Properties predicted by machine learning for real and hypothetical materials (not simulated directly):

At the ML-r²SCAN+rVV10 with HSE06 band edges level, NaCl(100) [Fm-3m] on an InAs(110) [F-43m] substrate shows a ΔEv (film relative to the substrate) of -3.10 eV.